ML estimates (not calculations):

Task: estimate the ML-r²SCAN+rVV10 result for MgHg2ZnSe4(001) surface (I-42m, no. 121).
Answer: valence band maximum below the vacuum level 5.9 eV

Q: What does ML-r²SCAN+rVV10 give for Sr (001) on a Li3PO4 (010) substrate (remark: this method failed a lab check)?
A: The work of separation is 0.4 J/m^2.

Q: What does ML-r²SCAN+rVV10 give for amorphous B73Y27 at 2.772 g/cm³ (remark: a learned potential made the glass)?
A: The modulus of elasticity in tension is 229 GPa.

Task: estimate the ML-hybrid DFT (HSE06) result for DyGaTeSe (P-6m2, no. 187) (remark: 4f levels left out).
Answer: predicted band gap 0.7 eV

Q: What does ML-DFT (r2SCAN) give for HS(NH2)2SnI3 (Amm2, no. 38)?
A: The mh* is 0.4 mₑ.

Q: What does ML-r²SCAN+rVV10 give for bilayer RhBr3 (remark: this method failed a lab check)?
A: The work of separation is 0.23 J/m^2.

Q: What does ML-r²SCAN+rVV10 with HSE06 band edges give for the MgI2 (01-11) [P-3m1]/SiC2N4 (110) [Pn-3m] heterointerface?
A: The Ev(MgI2) - Ev(SiC2N4) is 0.9 eV.

Task: estimate the ML-HSE06 + SOC result for the interface of AlGaAs (18.75% Al) with Cd0.9375Mg0.0625S0.875Te0.125, coherently strained to (001)-oriented GaAs0.4375P0.5625 (remark: this method failed a lab check).
Answer: Ev(Al0.1875Ga0.8125As) - Ev(Cd0.9375Mg0.0625S0.875Te0.125) 0.8 eV